Within ML-DFT (r2SCAN), amorphous Fe75B11Co14 (remark: a learned potential made the glass) is found to have a mass per unit volume of 7.64 g/cm^3. Within ML-r2SCAN+U+rVV10, tetragonal Al2UO6 (P42/mnm) is found to have a shear modulus μ of 100 GPa. Within ML-r2SCAN+rVV10, a-Sb45Si55 (remark: a learned potential made the glass) is found to have an elastic modulus (E) of 58 GPa. Within ML-DFT (r2SCAN), amorphous SiO2/HfO2 with an oxide layer of 50% Ba and 50% Ca (remark: a learned potential made the glass; this method failed a lab check; the HfO2 is largely crystalline) is found to have a threshold voltage shift of -1.181 V. Cs2MgF4 (I4/mmm) was studied in ML-DFT (r2SCAN), where its B_0 equals 37.6 GPa. the InGaAs (62.5% In)/In0.4375Al0.5625As0.3125P0.1875Sb0.5 heterojunction (substrate: InP(001)) was studied in ML-HSE06+SOC (remark: this method failed a lab check), where its valence-band offset (In0.625Ga0.375As minus In0.4375Al0.5625As0.3125P0.1875Sb0.5) equals -0.22 eV. Within ML-DFT (r2SCAN), monoclinic InTi5Se2S6 (C2/m) is found to have an unscreened plasma frequency of 1.73 eV. triclinic SrSi7P10 (P1) was studied in ML-hybrid DFT (HSE06), where its electronic part of the relative permittivity (ε_el) equals 9.5.